Q: What does ML-r²SCAN with HSE06 band edges give for an Au-on-Cu substitution (AuCu) in tetragonal chalcocite (Cu₂S) (under the most favorable growth conditions for the defect) (remark: further charges may be stable)?
A: The formation energy with the Fermi level at midgap is 0.63 eV.

Q: What does ML-DFT-r2SCAN give for triclinic MgBeHfO₄ [#2] (remark: without LO-TO splitting)?
A: The highest optical phonon frequency at Γ is 863 cm-1.